Output of a DFT surrogate for real and hypothetical materials.

ML-r2SCAN+rVV10 run on Ba2Sr3CdTe6 [C2/m] finished: incompressibility K = 34 GPa
ML-r²SCAN run on Y2(SeO3)3 [P-1] finished: incompressibility K = 34 GPa
ML-r²SCAN run on Cu6BGe [R-3] finished: incompressibility K = 148 GPa
ML-r²SCAN run on Hf2Co6C [Fm-3m] finished: incompressibility K = 231 GPa